Surrogate-model predictions

ML-estimated HSE06 run on h-BN (space group P63/mmc), Si on B's site next to Sn on B's site finished: complex binding energy (Fermi level in the middle of the gap, energy released on pairing) = 0.03 eV
ML-HSE06 run on zircon-type hafnium silicate, tin replacing silicon adjacent to phosphorus replacing silicon finished: complex binding energy ((P_Si-Sn_Si)[−3] from P_Si[−1] + Sn_Si[−2], energy released on pairing) = 0.18 eV
ML-estimated HSE06 run on corundum (alumina), titanium replacing aluminum adjacent to iron replacing aluminum finished: complex binding energy ((Fe_Al-Ti_Al)[−2] from Fe_Al[−1] + Ti_Al[−1], energy released on pairing) = -0.17 eV
surrogate HSE06 run on β-silicon nitride (space group P63/m), indium replacing silicon adjacent to aluminum replacing silicon finished: complex binding energy (Fermi level at the valence band maximum, energy released on pairing) = 0.36 eV
surrogate HSE06 run on ceria (CeO2) (space group Fm-3m), Nb on Ce's site next to interstitial Be finished: complex binding energy ((Nb_Ce-Be_i)[0] from Nb_Ce[0] + Be_i[0], energy released on pairing) = 0.8 eV
ML-estimated HSE06 run on monoclinic hafnium oxide (space group P21/c), molybdenum replacing hafnium adjacent to aluminum replacing hafnium finished: complex binding energy (neutral defects, energy released on pairing) = 2.79 eV
ML-estimated HSE06 run on rutile SnO2 (space group P42/mnm), Nb on Sn's site next to interstitial C finished: complex binding energy ((Nb_Sn-C_i)[+3] from Nb_Sn[+1] + C_i[+2], energy released on pairing) = -0.25 eV
ML-predicted HSE06 run on zinc-blende SiGe (space group F-43m), Bi on Si's site next to interstitial Mn, an ordered alloy finished: complex binding energy ((Bi_Si-Mn_i)[−1] from Bi_Si[−1] + Mn_i[0], energy released on pairing) = 0.47 eV
ML-HSE06 run on rhombohedral lanthanum aluminate, scandium replacing aluminum adjacent to scandium replacing aluminum finished: complex binding energy ((Sc_Al-Sc_Al)[0] from Sc_Al[0] + Sc_Al[0], energy released on pairing) = 0.01 eV
ML-estimated HSE06 run on 4H-SiC (space group P63mc), Sc on Si's site next to interstitial Cu finished: complex binding energy (Fermi level in the middle of the gap, energy released on pairing) = 1.05 eV
estimated HSE06 run on quartz (silica) (space group P3221), fluorine in an interstitial position adjacent to copper in an interstitial position finished: complex binding energy ((Cu_i-F_i)[+1] from Cu_i[+1] + F_i[0], energy released on pairing) = 1.93 eV
surrogate HSE06 run on β-gallium oxide, tellurium replacing oxygen adjacent to fluorine replacing oxygen finished: complex binding energy ((F_O-Te_O)[+1] from F_O[+1] + Te_O[0], energy released on pairing) = 0.3 eV
ML-predicted HSE06 run on sinoite (disilicon dinitride oxide), copper in an interstitial position adjacent to fluorine replacing oxygen finished: complex binding energy ((F_O-Cu_i)[+2] from F_O[+1] + Cu_i[+1], energy released on pairing) = -0.69 eV
ML-predicted HSE06 run on bixbyite indium oxide (space group Ia-3), lithium replacing indium adjacent to lanthanum replacing indium finished: complex binding energy ((La_In-Li_In)[0] from La_In[0] + Li_In[0], energy released on pairing) = 0.79 eV
estimated HSE06 run on zinc selenide (ZnSe), tin replacing zinc adjacent to iodine replacing selenium finished: complex binding energy ((I_Se-Sn_Zn)[+3] from I_Se[+1] + Sn_Zn[+2], energy released on pairing) = -1.02 eV
surrogate HSE06 run on tetragonal tin monoxide, fluorine in an interstitial position adjacent to titanium replacing tin finished: complex binding energy (Fermi level at the conduction band minimum, energy released on pairing) = 0.21 eV